Wherever a method is named below, the value is a machine-learned estimate of what it would give, not a calculation or measurement. Some random noise has been added.

Using ML-estimated HSE06, we find that the pair stabilization energy (energy saved by combining two neutral defects into a neutral complex) for one Co atom in an interstitial position and the Cu-on-Zn substitution in adjacent positions in the zinc-blende ZnSe lattice is 2.3 eV.
For the segregation energy per dopant atom for an interface between VGe2 and SiGe(001) containing a substitutional S atom (remark: an idealized interface), the ML-estimated r2SCAN value is about -2.5 eV.
Checked the ML-estimated r2SCAN segregation energy (energy change on moving the dopant from inside the semiconductor to its most stable interface site) for interstitial Mo at the interface between amorphous Al0.6Ti0.4O1.7 and Si(001) (remark: an idealized interface; a learned potential made the glass) and got 0.0 eV.
With the ML-estimated HSE06 functional, the defect-pair binding energy for the 1NN complex of the Ca-on-Hf substitution with an interstitial Cu atom in monoclinic HfO2 (remark: all defects neutral) works out to 5.2 eV.
We report the ML-estimated r2SCAN+rVV10 relaxed film-substrate work of separation for orthorhombic perovskite-type NaTaO3(120) covered first with an amount of Cl equivalent to 1/2 ML and then with Pt(001) (remark: this method failed a lab check: a work of adhesion's change between two substrates) as 0.4 J/m2.
With ML-estimated r2SCAN, the dopant segregation energy for an interstitial Ni atom where Mg2La meets Si(111) (remark: an idealized interface) is -1.9 eV.
The pair binding strength (energy by which the neutral pair lies below its separate neutral constituents) for the Ta-on-Si substitution directly beside substitutional Pd in Si, according to ML-estimated HSE06, is 2.1 eV.
For a system consisting of the CuPd(110)-on-rhombohedral perovskite-type LaAlO3(10-14) interface carrying Mg at a coverage of 1/3 ML (remark: not checked against measurements), the ML-estimated r2SCAN relaxed adhesion energy (work per area to split the interface, minimized over which surface keeps the impurity) is 0.9 J/m2.
The ML-estimated r2SCAN relaxed separation work for Au(111) bonded to Ta-ended ε-Fe2N-type Ta2N(0001) with Cl impurities at 1.3e15 cm⁻² in between (remark: not checked against measurements) is 0.1 J/m2.
The ML-estimated r2SCAN result for the best-site segregation energy of the Zr interstitial at the junction of Yb and SiGe(001) (remark: an idealized interface) is -1.5 eV.
Within the ML-estimated r2SCAN approximation, the segregation energy (dopant energy at the best interface site minus that inside the semiconductor) for Mg substituting for Si in the interfacial region of Rh/Si(111) (remark: an idealized interface) takes the value -2.9 eV.
ML-estimated HSE06 | C at an interstitial site directly beside the O_i defect in zinc-blende BAs | binding energy (separated minus paired, all defects neutral) | 1.4 eV
ML-estimated r2SCAN predicts the work of adhesion (energy per area to part the interface into relaxed surfaces, leaving the impurity where the energy is lower) for In(101)/Mo-ended SrMoO3(001) (cubic perovskite structure) with Cl at a dose of 3.8e14 cm^-2 between film and substrate (remark: not checked against measurements) to be 0.47 J/m2.
Result for one Ge atom in place of a host In atom immediately neighbouring S on the As sublattice in InGaAs2 (P-4m2), ML-estimated HSE06 level, association energy (energy released on pairing, with all species neutral): 0.3 eV.
Note that the ML-estimated r2SCAN relaxed work of separation (impurity left on the energetically preferred surface) for Bi(0001) on Ti-ended TiB2(0001) (aluminium diboride structure) with 1.71 ML of B where the two meet (remark: not checked against measurements) is 1.3 J/m2.
The work of separation that ML-estimated r2SCAN+rVV10 assigns to the In(101)-on-orthorhombic perovskite-type YAlO3(100) interface carrying Al impurities at 9.6e14 cm⁻² (remark: this method failed a lab check: a work of adhesion's change between two substrates) is 1.1 J/m2.
ML-estimated r2SCAN+rVV10 | the RuAl(110)/rhombohedral MoB2-type MoB2(10-14) junction incorporating Mg impurities at 5.3e14 cm⁻² (remark: this method has passed no lab check, and failed one on pairs that react) | relaxed adhesion energy (work per area to split the interface, minimized over which surface keeps the impurity) | 2.4 J/m2
